Estimates for ideal, clean interfaces

trigonal Ti2O(10-10) covered by orthorhombic PdGe(011) / ML-r²SCAN+rVV10 / work of separation 3.4 J/m^2
Ag(001) in contact with Ti-terminated Ti2GaC(0001) (211 MAX structure) / ML-r²SCAN+rVV10 (remark: this method has passed no lab check, and failed one on pairs that react) / work of separation 3.3 J/m^2
cubic InP(110) covered by Cu3Au-type PaIr3(100) / ML-r²SCAN+rVV10 (remark: this method failed a lab check: work of separation) / work of separation 3.4 J/m^2
tetragonal Cu2ZnGeS4(001) covered by rock-salt TbAs(100) / ML-r²SCAN+rVV10 (remark: this method failed a lab check: work of separation) / work of separation 0.9 J/m^2